Machine-learning estimates, not calculations

surrogate HSE06 predicts that substitutional O on the N site directly beside the Mn_B substitutional defect in h-BN has a binding energy evaluated at mid-gap of 2.47 eV.

surrogate HSE06 gives the nearest-neighbour configuration of the Ca-on-La substitution and the Cu_i defect in A-type La2O3 a binding energy for E_F pinned at mid-gap of 0.42 eV.